{"compound": "La7Fe2Se2", "space_group": "Imm2", "method": "ML-DFT-r2SCAN", "K_0 [GPa]": 40.8}
{"compound": "Cs4Ba7SrB4Se16", "space_group": "Cm", "method": "ML-r2SCAN+rVV10", "heat of formation [eV per atom]": -1.63}
{"compound": "amorphous 84.4SiO2–8.7Al2O3–6.9Y2O3 (mol%)", "method": "an ML model of a learned potential", "mass density ρ_m [g/cm³]": 2.59}
{"compound": "Mn2TiS6", "space_group": "P-3m1", "system": "(10-10) surface", "method": "ML-r2SCAN+rVV10", "E_vac − E_VBM [eV]": 6.05}
{"compound": "amorphous Si0.9Sc0.1O1.347N0.402", "method": "an ML model of a learned potential", "mass density ρ_m [g/cm³]": 2.55}
{"compound": "RuAl(110)/1L-GeSe", "method": "ML-r2SCAN+rVV10", "W_ad (unrelaxed) [J m⁻²]": 3.11}
{"compound": "Ge4TeSe3", "space_group": "R3m", "system": "H_i defect, defect formation energy minimized over growth conditions", "method": "ML-r2SCAN+rVV10 with HSE06 band edges", "remark": "further charges may be stable", "formation energy with the Fermi level at midgap [eV]": 1.46}
{"compound": "Na2MgS2", "space_group": "Ibam", "system": "pair of Na_Mg and Mg_Na antisite defects, charge: 0", "method": "ML-DFT-r2SCAN", "total energy change on exchanging the positions of two nearby atoms [eV]": 1.11}
{"compound": "monolayer BiOCl on Pt(100)", "method": "ML-r2SCAN+rVV10 with HSE06 band edges", "remark": "this method failed a lab check", "Φ_Bn [eV]": 0.16}
{"compound": "Ba4Cu15Ni5P8Au4", "space_group": "P2_1/m", "system": "(001) slab", "method": "ML-DFT-r2SCAN", "work function φ [eV]": 2.46}
{"compound": "Al4C2SeS", "space_group": "I-4", "system": "Mg on Al's site, in the growth that favours it most", "method": "ML-r2SCAN with HSE06 band edges", "remark": "further charges may be stable", "formation energy with the Fermi level at midgap [eV]": 2.60}
{"compound": "amorphous ZrO1.217N0.522", "method": "ML-DFT-r2SCAN", "remark": "a learned potential made the glass", "static dielectric constant ε_0": 28.0}